Formula & Symmetry & System & Functional & Heat of solution from its element [eV] \\
\hline
Bi & #166 & dilute Ag solute & ML-r2SCAN+rVV10 & 1.09 \\
W & Pm-3n & dilute S solute & ML-r²SCAN & 2.31 \\
Al & #141 & dilute Ag solute & ML-r²SCAN & 0.25 \\
Ir & #225 & dilute C solute & ML-r²SCAN & 2.82 \\
face-centered cubic Au & - & dilute Ag solute & ML-r²SCAN & -0.20 \\
bcc Cr & - & dilute Te solute & ML-r²SCAN & 2.24 \\